Task: estimate the ML-r²SCAN result for non-crystalline Al0.84Zr0.16O0.68N0.6 (remark: a learned potential made the glass).
Answer: static dielectric constant ε0 12.2

Task: estimate the ML-r²SCAN result for non-crystalline SiO2-B2O3-Sc2O3 (17 mol% B2O3 and 13.7 mol% Sc2O3, balance SiO2) (remark: a learned potential made the glass).
Answer: static dielectric constant ε0 5.71

Q: What does ML-r²SCAN give for non-crystalline ZrO2-Nb2O5-TeO2-La2O3 (26.8 mol% TeO2, 18.5 mol% Nb2O5 and 8.9 mol% La2O3, balance ZrO2) (remark: a learned potential made the glass)?
A: The static dielectric constant ε0 is 21.5.

Q: What does ML-r²SCAN give for amorphous As35Ge16S49 (remark: a learned potential made the glass)?
A: The static dielectric constant ε0 is 8.9.